Q: What does ML-r²SCAN give for Ga3GeCN3 [Pm] (remark: without LO-TO splitting)?
A: The highest-frequency Γ mode without LO–TO splitting is 775 cm⁻¹.

Task: estimate the ML-r²SCAN result for Ba2MgSb2O8 [C2/m] (remark: without LO-TO splitting).
Answer: highest-frequency Γ mode without LO–TO splitting 704 cm⁻¹

Task: estimate the ML-r2SCAN+U result for Mg2Co3O8 [P63mc] (remark: without LO-TO splitting).
Answer: highest-frequency Γ mode without LO–TO splitting 719 cm⁻¹

Q: What does ML-r²SCAN give for LaLu3TaNb3O16 [P-1] (remark: without LO-TO splitting)?
A: The highest-frequency Γ mode without LO–TO splitting is 844 cm⁻¹.

Q: What does ML-r²SCAN give for Ta2Cr2O11 [C2/m] (remark: without LO-TO splitting)?
A: The highest-frequency Γ mode without LO–TO splitting is 1093 cm⁻¹.

Q: What does ML-HSE06 give for Bi2Ge2O7 [C2/m] (remark: without LO-TO splitting)?
A: The highest-frequency Γ mode without LO–TO splitting is 873 cm⁻¹.

Task: estimate the ML-r²SCAN result for BaZnF4 [Cmc21] (remark: without LO-TO splitting).
Answer: highest-frequency Γ mode without LO–TO splitting 481 cm⁻¹

Task: estimate the ML-r²SCAN result for Ge3In7 [Im-3m] (remark: without LO-TO splitting).
Answer: highest-frequency Γ mode without LO–TO splitting 166 cm⁻¹

Task: estimate the ML-r²SCAN result for ZnBi2SnO6 [R3] (remark: without LO-TO splitting).
Answer: highest-frequency Γ mode without LO–TO splitting 631 cm⁻¹

Task: estimate the ML-r2SCAN+U result for Ga2CrSbO8 [Cmmm] (remark: without LO-TO splitting).
Answer: highest-frequency Γ mode without LO–TO splitting 801 cm⁻¹

Task: estimate the ML-r2SCANh result for PbBAsO5 [P3121] (remark: without LO-TO splitting).
Answer: highest-frequency Γ mode without LO–TO splitting 1090 cm⁻¹

Task: estimate the ML-r2SCAN+rVV10 result for Tb2TeSe2 [P1] (remark: without LO-TO splitting).
Answer: highest-frequency Γ mode without LO–TO splitting 187 cm⁻¹

Q: What does ML-r²SCAN give for K2RbF3 [Fm-3m] (remark: without LO-TO splitting)?
A: The highest-frequency Γ mode without LO–TO splitting is 247 cm⁻¹.

Q: What does ML-r2SCAN+rVV10 give for YInS3 [P21/c] (remark: without LO-TO splitting)?
A: The highest-frequency Γ mode without LO–TO splitting is 369 cm⁻¹.

Q: What does ML-r²SCAN give for KNi(CO3)F [P-6c2] (remark: without LO-TO splitting)?
A: The highest-frequency Γ mode without LO–TO splitting is 1460 cm⁻¹.

Q: What does ML-r²SCAN give for KDyMo2O8 [P2/c] (remark: without LO-TO splitting)?
A: The highest-frequency Γ mode without LO–TO splitting is 950 cm⁻¹.

Task: estimate the ML-PBE0 result for TbDyTiCdO6 [P21/c] (remark: without LO-TO splitting).
Answer: highest-frequency Γ mode without LO–TO splitting 731 cm⁻¹

Task: estimate the ML-r²SCAN result for Mg2Pt3O8 [C2/m] (remark: without LO-TO splitting).
Answer: highest-frequency Γ mode without LO–TO splitting 671 cm⁻¹

Task: estimate the ML-r2SCAN+rVV10 result for VTeSe [R3m] (remark: without LO-TO splitting).
Answer: highest-frequency Γ mode without LO–TO splitting 322 cm⁻¹

Task: estimate the ML-r2SCAN+U result for BiB2NaO6 [R3] (remark: without LO-TO splitting).
Answer: highest-frequency Γ mode without LO–TO splitting 1246 cm⁻¹

Q: What does ML-r²SCAN give for Li4TiC8O20 [C2] (remark: without LO-TO splitting)?
A: The highest-frequency Γ mode without LO–TO splitting is 1752 cm⁻¹.

Q: What does ML-HSE06 give for CaZrO3 [Pnma] (remark: without LO-TO splitting)?
A: The highest-frequency Γ mode without LO–TO splitting is 789 cm⁻¹.

Q: What does ML-r2SCAN+rVV10 give for Cu2WMn4 [Cc] (remark: without LO-TO splitting)?
A: The highest-frequency Γ mode without LO–TO splitting is 306 cm⁻¹.

Task: estimate the ML-r2SCAN+rVV10 result for Bi4Te3 [R-3m] (remark: without LO-TO splitting).
Answer: highest-frequency Γ mode without LO–TO splitting 143 cm⁻¹

Q: What does ML-HSEsol give for Ga2InAs3 [C2] (remark: without LO-TO splitting)?
A: The highest-frequency Γ mode without LO–TO splitting is 266 cm⁻¹.

Q: What does ML-r²SCAN give for TaNi3Si2 [P6/mmm] (remark: without LO-TO splitting)?
A: The highest-frequency Γ mode without LO–TO splitting is 470 cm⁻¹.

Task: estimate the ML-r²SCAN result for GeRuTe [Pmn21] (remark: without LO-TO splitting).
Answer: highest-frequency Γ mode without LO–TO splitting 282 cm⁻¹

Q: What does ML-r2SCAN+rVV10 give for K2AgTaTe2Se2 [Fdd2] (remark: without LO-TO splitting)?
A: The highest-frequency Γ mode without LO–TO splitting is 266 cm⁻¹.

Q: What does ML-r2SCAN+U give for Ba4MnPt3O12 [Im-3m] (remark: without LO-TO splitting)?
A: The highest-frequency Γ mode without LO–TO splitting is 650 cm⁻¹.

Q: What does ML-r²SCAN give for Tl3ErSe3 [R-3] (remark: without LO-TO splitting)?
A: The highest-frequency Γ mode without LO–TO splitting is 157 cm⁻¹.

Q: What does ML-r²SCAN give for NaPb2IO6 [Fm-3m] (remark: without LO-TO splitting)?
A: The highest-frequency Γ mode without LO–TO splitting is 735 cm⁻¹.

Task: estimate the ML-r2SCAN+rVV10 result for P4O4(O2)3 [C2/m] (remark: without LO-TO splitting).
Answer: highest-frequency Γ mode without LO–TO splitting 1386 cm⁻¹